| Crystal | Space group | Theory | Result |
|---|---|---|---|
| MgWO₄ (magnesium tungsten oxide) | I4₁/amd | ML-r2SCAN | cohesion energy 6.04 eV per atom |
| CoCaTeO₆ | Pmn2₁ | ML-r²SCAN+U | effective mass of electrons along the crystallographic c axis 18.0 mₑ |